Estimates, from a fitted model

Columns: ML-estimated room-temperature thermal conductivity [W/m·K]; ML-estimated volume per atom [Å³]; ML-estimated linear thermal expansion coefficient [10⁻⁶ K⁻¹]; ML-estimated formation enthalpy [eV/atom]
GeSb2Zn: 7.4 28 7.6 -0.08
Y₃AlS₆ (Cmc2₁, no. 36): 1.9 22 11 -2.13
Yb(NiAs)₂: 17 15.6 15 -0.79
Sc₂Cd₂Se₅: 1.6 25 10 -1.34
ScTe₃: 19 28 16 -0.87
AgGa(SO₄)₂: 1.8 12.2 13 -1.55
Cu3TaS3.8Se0.2: 3.2 20 11 -0.71
ZnSnP₀.₉As₁.₁: 3.4 24 7.4 -0.27
Sr₄ErB₃O₁₀: 1.6 13.5 10 -3.25
KScTe₂: 1.9 32 19 -1.44
Rb₆H₂Pd₃Cl₁₄: 0.78 28 41 -1.49
SnTe2: 1.7 31 15 -0.21
MgSe0.15O0.85: 9 11.0 13 -2.84
Cs₂LiBr₃: 0.54 35 47 -2.02
Al₀.₅In₀.₅N: 28 12.6 4.5 -0.83
YbRuOSe₂: 2.0 17.8 11 -1.48